crystal	space group	theory	enthalpy of formation [eV atom⁻¹]
Tm3Ni2Ge2	Pbcm, #57	ML-r2SCAN	-0.81